Surrogate-model predictions

According to ML-estimated r²SCAN, diffusion of carbon-site chromium via carbon vacancies in diamond-cubic C (Fd-3m) (singly negative) has a migration barrier of 7.36 eV.
At the surrogate HSE level, Zn on Zr's site next to interstitial vanadium (V, which isn't a vacancy) in monoclinic ZrO2 (P21/c) (remark: shallow levels aren't counted) shows a (3+/+) thermodynamic transition level above the valence band edge of 0.55 eV.